{"compound": "orthorhombic Ba₆Al₃GaSi₄", "space_group": "#71", "method": "ML-DFT (r2SCAN)", "free-carrier plasma frequency [eV]": 1.82}
{"compound": "tetragonal YInGa₅", "space_group": "#123", "method": "ML-DFT (r2SCAN)", "free-carrier plasma frequency [eV]": 6.59}
{"compound": "tetragonal Ti₉CrZn₂", "space_group": "#123", "method": "ML-DFT (r2SCAN)", "free-carrier plasma frequency [eV]": 2.20}
{"compound": "orthorhombic La₂Ta₄Nb₂CuS₁₆", "space_group": "#38", "method": "ML-DFT (r2SCAN)", "free-carrier plasma frequency [eV]": 1.35}
{"compound": "orthorhombic KHf₂Zr₄As₃Te₆", "space_group": "#38", "method": "ML-DFT (r2SCAN)", "free-carrier plasma frequency [eV]": 2.82}
{"compound": "hexagonal Bi₃Ru₃ZnGe₄", "space_group": "#187", "method": "ML-DFT (r2SCAN)", "free-carrier plasma frequency [eV]": 2.97}
{"compound": "Ag2Au3Sb", "space_group": "Cmmm", "method": "ML-DFT (r2SCAN)", "free-carrier plasma frequency [eV]": 6.17}
{"compound": "orthorhombic Co₇Ir₃", "space_group": "#38", "method": "ML-r2SCAN, from the Fermi surface", "mean free-carrier plasma frequency ω_pl [eV]": 4.81}
{"compound": "tetragonal Ba₄Ag₂N", "space_group": "#139", "method": "ML-DFT (r2SCAN)", "free-carrier plasma frequency [eV]": 2.36}
{"compound": "cubic TiNbMn₂", "space_group": "#225", "method": "ML-DFT (r2SCAN)", "free-carrier plasma frequency [eV]": 5.60}
{"compound": "Zr4Ir3Pd", "space_group": "Pm", "method": "ML-DFT (r2SCAN)", "free-carrier plasma frequency [eV]": 3.16}
{"compound": "triclinic Sr₁₀La₃Y₂", "space_group": "#1", "method": "ML-DFT (r2SCAN)", "free-carrier plasma frequency [eV]": 1.02}
{"compound": "cubic GaFe₂GePt₂Rh₂", "space_group": "#216", "method": "ML-r2SCAN, from the Fermi surface", "mean free-carrier plasma frequency ω_pl [eV]": 4.67}
{"compound": "tetragonal La₈Au", "space_group": "#139", "method": "ML-DFT (r2SCAN)", "free-carrier plasma frequency [eV]": 3.19}
{"compound": "monoclinic La₂GaZn", "space_group": "#11", "method": "ML-DFT (r2SCAN)", "free-carrier plasma frequency [eV]": 2.32}
{"compound": "trigonal La₅Ru₄Zn", "space_group": "#164", "method": "ML-DFT (r2SCAN)", "free-carrier plasma frequency [eV]": 3.43}
{"compound": "Dy9Tl2In3Si12N2", "space_group": "R3m", "method": "ML-DFT (r2SCAN)", "free-carrier plasma frequency [eV]": 2.26}
{"compound": "ZnSnSe", "space_group": "Pmn21", "method": "ML-DFT (r2SCAN)", "free-carrier plasma frequency [eV]": 2.84}
{"compound": "Al12NiPd3Pt", "space_group": "C2/m", "method": "ML-DFT (r2SCAN)", "free-carrier plasma frequency [eV]": 5.24}
{"compound": "triclinic CaLaB₁₂", "space_group": "#2", "method": "ML-DFT (r2SCAN)", "free-carrier plasma frequency [eV]": 3.54}
{"compound": "tetragonal CaNiAlGe₂", "space_group": "#119", "method": "ML-DFT (r2SCAN)", "free-carrier plasma frequency [eV]": 3.98}
{"compound": "Ra2MnTaO6", "space_group": "Fm-3m", "method": "ML-DFT (r2SCAN)", "free-carrier plasma frequency [eV]": 1.90}
{"compound": "tetragonal RhPtGe₄", "space_group": "#123", "method": "ML-DFT (r2SCAN)", "free-carrier plasma frequency [eV]": 5.60}
{"compound": "cubic Ta₃Ge", "space_group": "#223", "method": "ML-DFT (r2SCAN)", "free-carrier plasma frequency [eV]": 4.16}
{"compound": "Y14B7Sb2Rh45", "space_group": "Immm", "method": "ML-DFT (r2SCAN)", "free-carrier plasma frequency [eV]": 2.73}
{"compound": "orthorhombic Pt₂ZnLi₆", "space_group": "#71", "method": "ML-DFT (r2SCAN)", "free-carrier plasma frequency [eV]": 5.03}
{"compound": "tetragonal SrNiAgSi₂", "space_group": "#119", "method": "ML-DFT (r2SCAN)", "free-carrier plasma frequency [eV]": 5.10}
{"compound": "monoclinic PdRuO₄", "space_group": "#10", "method": "ML-DFT (r2SCAN)", "free-carrier plasma frequency [eV]": 1.63}
{"compound": "orthorhombic Y₂Ag₅", "space_group": "#72", "method": "ML-DFT (r2SCAN)", "free-carrier plasma frequency [eV]": 3.61}
{"compound": "orthorhombic Mg₃Ag₃In₂", "space_group": "#47", "method": "ML-DFT (r2SCAN)", "free-carrier plasma frequency [eV]": 7.44}
{"compound": "orthorhombic Ho₃Ag₃Ga₈", "space_group": "#71", "method": "ML-DFT (r2SCAN)", "free-carrier plasma frequency [eV]": 2.99}
{"compound": "monoclinic Sr₁₆ZnIn₄Pd", "space_group": "#12", "method": "ML-DFT (r2SCAN)", "free-carrier plasma frequency [eV]": 1.43}